Tb2BeGaSnPd (Pnma) was studied in ML-r2SCAN, where its modulus of elasticity in shear equals 50 GPa.
Within ML-r2SCAN, BaAl3Sn (Pmmn) is found to have a Drude plasma energy ħΩ_p of 4.3 eV.
Within ML-r2SCAN+rVV10, HfTaWSb (Cmcm) is found to have a modulus of elasticity in shear of 71 GPa.
Within ML-r2SCAN+rVV10 with HSE06 band edges, a S-on-Te antisite in Ge8Te7S (P-1) (in the growth limit that most favours this defect) (remark: further charges may be stable) is found to have a ΔHf (EF = E_VBM + Eg/2) of 0.1 eV.
a-(Nb2O5)0.493(TiO2)0.507 was studied in ML-r2SCAN+rVV10 (remark: a learned potential made the glass), where its energy of formation equals -3.0 eV atom⁻¹.
Ga2HfTi3N6 (C2/m) was studied in ML-r2SCAN, where its Drude plasma energy ħΩ_p equals 3.4 eV.
a LaAlO3 (110) [Pm-3m]/Ta2Se3 (10-1) [P21/m] stack was studied in ML-r2SCAN+rVV10 (remark: this method failed a lab check), where its work of interfacial separation equals 0.6 J/m2.
Within ML-r2SCAN, Ba2PtHfO6 (C2/m) is found to have a high-frequency dielectric constant ε∞ of 5.3.